Properties predicted by machine learning (not calculations).

a stack of two Pt<sub>2</sub>TlS<sub>3</sub> monolayers was studied in ML-r2SCAN+rVV10 (remark: this method failed a lab check), where its reversible work of separation per unit interface area equals 0.486 J/m2.
Within ML-r2SCAN+rVV10, a stack of two Nb<sub>3</sub>CoS<sub>8</sub> monolayers (remark: this method failed a lab check) is found to have a reversible work of separation per unit interface area of 0.353 J/m2.
Within ML-r2SCAN+rVV10, a stack of two ZrNbSe<sub>4</sub> monolayers (remark: this method failed a lab check) is found to have a reversible work of separation per unit interface area of 0.339 J/m2.
Within ML-r2SCAN+rVV10, a stack of two TaTe<sub>3</sub> monolayers (remark: this method failed a lab check) is found to have a reversible work of separation per unit interface area of 0.404 J/m2.
a stack of two NaVCl<sub>6</sub> monolayers was studied in ML-r2SCAN+rVV10 (remark: this method failed a lab check), where its reversible work of separation per unit interface area equals 0.236 J/m2.
a stack of two CrSiTe<sub>3</sub> monolayers was studied in ML-r2SCAN+rVV10 (remark: this method failed a lab check), where its reversible work of separation per unit interface area equals 0.274 J/m2.
Within ML-r2SCAN+rVV10, a stack of two Cu<sub>3</sub>S<sub>2</sub>O<sub>6</sub>Br<sub>2</sub> monolayers (remark: this method failed a lab check) is found to have a reversible work of separation per unit interface area of 0.246 J/m2.
a stack of two NbFeSe<sub>2</sub> monolayers was studied in ML-r2SCAN+rVV10 (remark: this method failed a lab check), where its reversible work of separation per unit interface area equals 0.350 J/m2.
Within ML-r2SCAN+rVV10, bilayer CrCu2Se4 (remark: this method failed a lab check) is found to have a reversible work of separation per unit interface area of 0.354 J/m2.
Within ML-r2SCAN+rVV10, a stack of two ScCl(OH)<sub>2</sub> monolayers (remark: this method failed a lab check) is found to have a reversible work of separation per unit interface area of 0.633 J/m2.
Within ML-r2SCAN+rVV10, a stack of two SbAlO<sub>3</sub> monolayers (remark: this method failed a lab check) is found to have a reversible work of separation per unit interface area of 0.392 J/m2.
Within ML-r2SCAN+rVV10, a stack of two ZrTaS<sub>4</sub> monolayers (remark: this method failed a lab check) is found to have a reversible work of separation per unit interface area of 0.320 J/m2.
Within ML-r2SCAN+rVV10, a stack of two Pd<sub>2</sub>TlSe<sub>3</sub> monolayers (remark: this method failed a lab check) is found to have a reversible work of separation per unit interface area of 0.526 J/m2.
Within ML-r2SCAN+rVV10, a stack of two As<sub>2</sub>S<sub>3</sub> monolayers (remark: this method failed a lab check) is found to have a reversible work of separation per unit interface area of 0.261 J/m2.
a stack of two CrS<sub>2</sub> monolayers was studied in ML-r2SCAN+rVV10 (remark: this method failed a lab check), where its reversible work of separation per unit interface area equals 0.387 J/m2.
Within ML-r2SCAN+rVV10, a stack of two NaAlI<sub>4</sub>O<sub>12</sub> monolayers (remark: this method failed a lab check) is found to have a reversible work of separation per unit interface area of 0.731 J/m2.